# Approximate values from a learned model (not calculations)

crystal, symmetry, case, functional, remark, result
Mg2CdTe3, C2/c, -, ML-DFT (r2SCAN), -, electronic permittivity by r2SCAN 9.0
orthorhombic Sr3CO, No. 74, -, ML-r2SCAN+rVV10, -, hole mass 0.61 m_e
orthorhombic RuZn3O5, No. 31, -, ML-DFT (r2SCAN), -, formation energy -1.40 eV per atom
orthorhombic Y9In4SiNi12, No. 25, -, ML-DFT (r2SCAN), -, bulk modulus 94 GPa
monoclinic Sn3SiO5, No. 13, -, ML-r2SCAN+rVV10, -, mean lattice thermal conductivity with one isotope of each element at 300 K by the Boltzmann equation in r2SCAN 1.31 W/(m K)
tetragonal Al3GaCu12Si2Au6, No. 123, -, ML-DFT (r2SCAN), -, formation energy -0.11 eV per atom
CuThNTe, R-3c, -, ML-hybrid DFT (HSE06), -, predicted band gap 1.65 eV
monoclinic SiSn2GeS4O4, No. 15, -, ML-DFT (r2SCAN), -, bulk modulus 26.6 GPa
orthorhombic FeMn3, No. 47, (110) surface plane, ML-RPBE, -, adsorption energy of H by RPBE -0.68 eV
Hf2Zr7Cu7Si, P-62m, (30-31) surface, ML-DFT (r2SCAN), -, work function 3.76 eV
LiAgFe2Se4, I-4, -, ML-DFT (r2SCAN), -, electron effective mass 2.9 electron masses
GeSiTe glass (atomic ratio Ge:Si:Te = 27:5:68), -, -, an ML model of a learned potential, -, density 5.14 g/cm³
tetragonal Lu4Te5As6Se3, No. 139, (101) surface plane, ML-r2SCAN+rVV10, -, work function 4.69 eV
Y2Hf3ThAg2Te12, P-1, -, ML-r2SCAN+rVV10, -, predicted band gap 0.66 eV
tetragonal Bi4Th5Se, No. 87, -, ML-r2SCAN+rVV10, -, bulk modulus 82 GPa
"junction between Pb0.5Ba0.5ZrO3 and Ca0.5Ba0.5SnO3, strained to BaSnO3 (001)", -, -, an ML model of a dielectric-dependent hybrid+SOC, this method failed a lab check, hole barrier from the first layer into the second 1.13 eV